Properties predicted by machine learning for known or invented materials (not calculations).

According to ML-DFT (r2SCAN), LaCu₅In₇ (Imm2) has a modulus of rigidity (G) of 42.2 GPa.
According to ML-r2SCAN+rVV10, 1L-MoS₂ contacted by NbN(100) has a work of separation without relaxation of 1.23 J/m².
At the ML-DD-RSH-CAM level, Se vacancy in Cu2HgSiSe3Mg (Cm) (remark: further charges may be stable) shows an acceptor ionization energy (0/−) of 1.43 eV.
According to ML-hybrid DFT (HSE06), BaGa₂PbCl₅F₅ (P2₁2₁2₁) has an estimated electronic band gap of 5.82 eV.